Ir2La3Pt4Sr6 in P-4, no. 81, neutral Pt vacancy, at the Pt-rich extreme by ML-r2SCAN meta-GGA -> unrelaxed defect formation energy 2.30 eV
Am7O12 in R-3, no. 148, neutral Am vacancy, at the Am-rich extreme by ML-r2SCAN meta-GGA -> unrelaxed defect formation energy 7.4 eV
In3Ni in Pnma, no. 62, neutral Ni vacancy, at the Ni-rich extreme by ML-r2SCAN meta-GGA -> unrelaxed defect formation energy 0.83 eV
SrO in P4/nmm, neutral O vacancy, O-rich by ML-r2SCAN+rVV10 -> unrelaxed defect formation energy 6.7 eV
La9Mg3O2 in P-3m1, no. 164, neutral La vacancy, at the La-rich extreme by ML-r2SCAN meta-GGA -> unrelaxed defect formation energy 1.52 eV
Fe3Ga in P6_3/mmc, no. 194, neutral Fe vacancy, at the Fe-rich extreme by ML-r2SCAN meta-GGA -> unrelaxed defect formation energy 1.41 eV
CuFeNiS4 in C2/m, no. 12, neutral Cu vacancy, at the Cu-rich extreme by ML-r2SCAN meta-GGA -> unrelaxed defect formation energy 1.41 eV
Cr3Cs2HfS8 in Pmna, no. 53, neutral Cs vacancy, at the Cs-rich extreme by ML-r2SCAN meta-GGA -> unrelaxed defect formation energy 3.55 eV
Br3Cu2Tl in Cmcm, no. 63, neutral Br vacancy, at the Br-rich extreme by ML-r2SCAN+rVV10 -> unrelaxed defect formation energy 3.19 eV
BNi2Yb in P6_222, no. 180, neutral Yb vacancy, at the Yb-rich extreme by ML-r2SCAN meta-GGA -> unrelaxed defect formation energy 3.28 eV
Ga2O10RaSm4 in Pnma, no. 62, neutral Ga vacancy, at the Ga-rich extreme by ML-r2SCAN meta-GGA -> unrelaxed defect formation energy 9.6 eV
Cu4KSe3 in P4/mmm, no. 123, neutral Cu vacancy, at the Cu-rich extreme by ML-r2SCAN meta-GGA -> unrelaxed defect formation energy 0.439 eV
Cl5Mn2SrY in P4/mmm, no. 123, neutral Mn vacancy, at the Mn-rich extreme by ML-r2SCAN+U -> unrelaxed defect formation energy 1.44 eV
Hf4In2N3 in P-3m1, no. 164, neutral In vacancy, at the In-rich extreme by ML-r2SCAN meta-GGA -> unrelaxed defect formation energy 1.34 eV
Ga4W in Im-3m, no. 229, neutral Ga vacancy, at the Ga-rich extreme by ML-r2SCAN meta-GGA -> unrelaxed defect formation energy 3.09 eV
CaO4Y2 in Pnma, no. 62, neutral Y vacancy, at the Y-rich extreme by ML-r2SCAN meta-GGA -> unrelaxed defect formation energy 15.4 eV
As2Ca4Se in R-3m, no. 166, neutral Ca vacancy, at the Ca-rich extreme by ML-r2SCAN meta-GGA -> unrelaxed defect formation energy 4.50 eV
CoGeSr in P4/nmm, no. 129, neutral Ge vacancy, at the Ge-rich extreme by ML-r2SCAN meta-GGA -> unrelaxed defect formation energy 3.28 eV
Al7La6O16 in I-43d, no. 220, neutral O vacancy, at the O-rich extreme by ML-r2SCAN meta-GGA -> unrelaxed defect formation energy 6.9 eV
MgCdRu2O6 in P-3, neutral O vacancy, O-rich by ML-r2SCAN meta-GGA -> unrelaxed defect formation energy 4.15 eV
Na4Sr2Ta3BiAs2O18 in C2, neutral Bi vacancy, Bi-rich by ML-r2SCAN meta-GGA -> unrelaxed defect formation energy 8.3 eV
Se9Ta2 in P1, no. 1, neutral Ta vacancy, at the Ta-rich extreme by ML-r2SCAN+rVV10 -> unrelaxed defect formation energy 6.1 eV
HfMo2O8 in C2/m, no. 12, neutral O vacancy, at the O-rich extreme by ML-r2SCAN+rVV10 -> unrelaxed defect formation energy 5.03 eV
KCrS2 in R-3m, neutral S vacancy, S-rich by ML-r2SCAN+rVV10 -> unrelaxed defect formation energy 3.76 eV
Ta6Si5 in Ibam, neutral Si vacancy, Si-rich by ML-r2SCAN meta-GGA -> unrelaxed defect formation energy 2.66 eV
B4NTi5 in Immm, no. 71, neutral B vacancy, at the B-rich extreme by ML-r2SCAN meta-GGA -> unrelaxed defect formation energy 2.96 eV
Cr7I12Th in R-3, no. 148, neutral Cr vacancy, at the Cr-rich extreme by ML-r2SCAN+rVV10 -> unrelaxed defect formation energy 0.67 eV
BeS in F-43m, neutral S vacancy, S-rich by ML-r2SCAN meta-GGA -> unrelaxed defect formation energy 5.5 eV
Rh2MnZn in Fm-3m, neutral Rh vacancy, Rh-rich by ML-r2SCAN meta-GGA -> unrelaxed defect formation energy 1.84 eV
AuPt2Th2 in P4/mbm, no. 127, neutral Th vacancy, at the Th-rich extreme by ML-r2SCAN meta-GGA -> unrelaxed defect formation energy 4.03 eV
Sr3ScRhO6 in R-3c, neutral O vacancy, O-rich by ML-r2SCAN meta-GGA -> unrelaxed defect formation energy 5.3 eV
Sc4NiC2Bi in P-6m2, neutral Sc vacancy, Sc-rich by ML-r2SCAN meta-GGA -> unrelaxed defect formation energy 4.59 eV